{"compound": "Pa4N2P", "space_group": "Cmcm, #63", "method": "ML-r²SCAN", "K0 [GPa]": 168}
{"compound": "BaCr2ReO6", "space_group": "P6_322, #182", "method": "ML-r²SCAN+U", "estimated energy band gap [eV]": 1.77}